Y$_5$Si$_3$/AlGaAs$_2$(110) Schottky contact | ML-r2SCAN with HSE06 band edges (remark: this method failed a lab check) | E$_c$ − E$_F$ at the interface 0.66 eV
Na$_3$Sr$_2$F$_7$ (I4/mmm) | ML-r²SCAN | hole eff. mass 5.5 mₑ
Pd$_4$Cu$_5$P (P$\bar{1}$) | ML-r²SCAN | formation energy per atom -0.20 eV atom⁻¹
Ni$_2$Cr$_5$SbO$_{12}$(10$\bar{1}$0) slab (P$\bar{3}$m1) | ML-r²SCAN | E$_{vac}$ − E$_{VBM}$ 5.10 eV
HgPuO$_4$ (P2$_1$/c) | ML-r2SCAN+U (remark: without LO-TO splitting) | top zone-centre optical mode 773 1/cm
SAu2As4 (Fddd), (012) surface, from the bulk band edges | ML-r²SCAN | E$_{vac}$ − E$_{VBM}$ 5.13 eV
titanium hydride/zinc oxide (000$\bar{1}$) Schottky contact | ML-r2SCAN with HSE06 band edges (remark: this method failed a lab check) | E$_c$ − E$_F$ at the interface 0.05 eV
Nb dissolved in Co (hcp) at 750 K | ML-r²SCAN | grain boundary segregation free energy -0.48 eV